Surrogate-model predictions

| Crystal | Functional | Remark | Work of separation W_sep [J m-2] |
|---|---|---|---|
| monoclinic Ni5Ge3(100)/cubic BaS(100) | ML-estimated r2SCAN+rVV10 | this method failed a lab check: work of separation | 1.58 |
| Cmcm Gd3NbO7(010) on P-1 HfZrO4(001) [baddeleyite (001)] | ML-estimated r2SCAN+rVV10 | - | 1.95 |
| orthorhombic PbBr2(001)/cubic ZrO2(111) | ML-estimated r2SCAN+rVV10 | - | 0.39 |
| Pnma Ba3GeO(010) on I4/mmm Ba4Sb2O(001) | ML-estimated r2SCAN+rVV10 | - | 0.79 |
| Fm-3m Th(100) on I4/mmm Pt2Si(101) | ML-estimated r2SCAN+rVV10 | - | 3.72 |
| L21 Co2FeSi(111)/hexagonal Nb3Se4(11-20) | ML-estimated r2SCAN+rVV10 | - | 2.01 |
| CuAu(101) coating on NaCl(110) | ML-estimated r2SCAN+rVV10 | this method failed a lab check: a work of adhesion's change between two substrates | 0.48 |
| cubic LuRh2(110)/hexagonal NbSe2(0001) | ML-estimated r2SCAN+rVV10 | - | 2.12 |